ML-r2SCAN+rVV10 gives the hexagonal Co (0001)/CdCl2 (0001) interface, coincidence cell 2 an interface dipole of 0.7 eV. an ML model of an independent-particle absorption spectrum (r2SCAN+rVV10, shifted to HSE06's gap) predicts that BaSe2 in P3121, #152 has a Δn at 589 nm of 0.9. ML-r2SCAN predicts that Ca7Cu14Ir3Pd7Ru8 in P-6m2 has an E of 139 GPa. ML-r2SCAN+rVV10 predicts that (H5O2)2(SeO4) in P-421c, #114 has an atomization energy per atom of 3.6 eV/atom. ML-r2SCAN+rVV10 predicts that AuMo3N5 in Cm, #8 has a mass per unit volume of 9.0 g cm⁻³. ML-r2SCAN+U predicts that B10O9N4 in P-62m has a maximum IR mode intensity of 8897 km/mol. ML-r2SCAN gives CaMgAg4 in C2/m, #12 an elastic constant C44 of 26 GPa. ML-r2SCAN gives Hf4AlCoP2 in Pm an E of 240 GPa.